# Neural-network predictions for materials that may not exist (not first-principles results)

## interface between Bi(0001) and Sc2Si2O7(110)
ML-r2SCAN+rVV10 with HSE06 band edges results
barrier height ΦBn: 2.08 eV